Estimated by a model fitted to DFT

Q: What does ML-predicted r²SCAN+rVV10 give for emplectite BiCuS2(100) with a cubic PbTe(111) overlayer?
A: The W_sep is 0.4 J m-2.

Q: What does ML-predicted r²SCAN+rVV10 give for β-Lu2Si2O7(110) with a fcc Cu(111) overlayer (remark: this method failed a lab check: work of separation)?
A: The W_sep is 0.9 J m-2.

Q: What does ML-predicted r²SCAN+rVV10 give for body-centered tetragonal In(110) with a cubic ScAl3(100) overlayer?
A: The W_sep is 1.7 J m-2.

Q: What does ML-predicted r²SCAN+rVV10 give for C2/m NbAs2(001) on Fd-3m NdPt2(111)?
A: The W_sep is 3.5 J m-2.

Task: estimate the ML-predicted r²SCAN+rVV10 result for rhombohedral Pt3Te4(0001) with a C15 YPt2(111) overlayer.
Answer: W_sep 1.8 J m-2

Task: estimate the ML-predicted r²SCAN+rVV10 result for Cmcm BaZnOS(110) on I-42d CdSnAs2(101).
Answer: W_sep 0.9 J m-2

Q: What does ML-predicted r²SCAN+rVV10 give for orthorhombic CaH2(001) with an α-Ti3SiC2(0001) overlayer (remark: this method failed a lab check: work of separation)?
A: The W_sep is 1.7 J m-2.

Q: What does ML-predicted r²SCAN+rVV10 give for hexagonal PtSb(10-10) with a fcc Al(100) overlayer?
A: The W_sep is 1.5 J m-2.

Q: What does ML-predicted r²SCAN+rVV10 give for cubic NiMnSb(111) with a rhombohedral Zr3O(0001) overlayer?
A: The W_sep is 3.4 J m-2.

Q: What does ML-predicted r²SCAN+rVV10 give for fcc Pt(111) with a cubic ZrIr3(111) overlayer?
A: The W_sep is 5.2 J m-2.

Q: What does ML-predicted r²SCAN+rVV10 give for R-3c Ti2O3(01-12) on P3221 SiO2(10-10) (remark: this method failed a lab check: work of separation)?
A: The W_sep is 3.7 J m-2.

Task: estimate the ML-predicted r²SCAN+rVV10 result for cubic Cu3Au(110) with an orthorhombic Co2Si(100) overlayer.
Answer: W_sep 3.9 J m-2

Q: What does ML-predicted r²SCAN+rVV10 give for trigonal MgBr2(0001) with a palmierite-type Ba3P2O8(0001) overlayer?
A: The W_sep is 0.2 J m-2.

Task: estimate the ML-predicted r²SCAN+rVV10 result for orthorhombic TiGe2(010) with a tetragonal WSi2(110) overlayer.
Answer: W_sep 2.6 J m-2

Task: estimate the ML-predicted r²SCAN+rVV10 result for P6/mmm YSi2(10-10) on P63/mmc Ti(10-11).
Answer: W_sep 4 J m-2

Task: estimate the ML-predicted r²SCAN+rVV10 result for P6/mmm HfB2(10-11) on P63mc PbI2(0001) [4H polytype] (remark: this method failed a lab check: work of separation).
Answer: W_sep 0.5 J m-2

Q: What does ML-predicted r²SCAN+rVV10 give for monoclinic Sr2Ru3O10(10-1) with a L21 Co2FeAl(110) overlayer?
A: The W_sep is 3.2 J m-2.

Task: estimate the ML-predicted r²SCAN+rVV10 result for the Pb(001)–spinel-structured MgAl2O4(001) interface (remark: this method failed a lab check: a work of adhesion's change between two substrates).
Answer: W_sep 0.4 J m-2

Q: What does ML-predicted r²SCAN+rVV10 give for P6/mmm TaB2(10-11) on P63/mmc Hf(10-10)?
A: The W_sep is 4 J m-2.

Task: estimate the ML-predicted r²SCAN+rVV10 result for bcc Ra(110) with a hexagonal LaGa2(10-12) overlayer.
Answer: W_sep 1.4 J m-2

Task: estimate the ML-predicted r²SCAN+rVV10 result for orthorhombic Bi2O2S(021) with a hexagonal Si3N4(10-10) overlayer.
Answer: W_sep 1.5 J m-2

Task: estimate the ML-predicted r²SCAN+rVV10 result for I4/mmm Gd2BiO2(103) on Fm-3m Mg2Si(111) (remark: this method failed a lab check: work of separation).
Answer: W_sep 1 J m-2

Task: estimate the ML-predicted r²SCAN+rVV10 result for I4/mcm Mo5Si3(100) on Im-3m Ta(110).
Answer: W_sep 5.1 J m-2

Task: estimate the ML-predicted r²SCAN+rVV10 result for orthorhombic IrSi(011) with a tetragonal MnPd(001) overlayer.
Answer: W_sep 3.5 J m-2